A neutral Ge vacancy in tetragonal Ga2GeTe [I-42d] (Ge-rich chemical potentials) was studied in ML-r2SCAN+rVV10, where its formation energy equals 2.3 eV.

A neutral Au vacancy in orthorhombic CuAuSe [Pnma] (Au-rich chemical potentials) was studied in ML-r2SCAN, where its formation energy equals 0.3 eV.